{"formula": "C10H17NO6", "sg": "P21", "xc": "ML-r²SCAN+rVV10 shifted to the HSE06 gap", "optical birefringence at 589 nm": 0.064}
{"formula": "Al2 As6 Sr5", "sg": "Pbam, #55", "xc": "ML-r²SCAN+rVV10 shifted to the HSE06 gap", "optical birefringence at 589 nm": 0.36}
{"formula": "Gd4 O12 S1 U1", "sg": "Pmm2, #25", "xc": "ML-r²SCAN shifted to the HSE06 gap", "optical birefringence at 589 nm": 0.050}
{"formula": "Br6 Cr1 Rh1", "sg": "C2, #5", "xc": "ML-r²SCAN+rVV10 shifted to the HSE06 gap", "optical birefringence at 589 nm": 0.168}